Estimates, from a fitted model

The ML-estimated shear modulus of Ca₀.₆Ba₀.₄CsP is roughly 11.2 GPa.

The ML-estimated shear modulus of ScIn₂P₃ is roughly 25.2 GPa.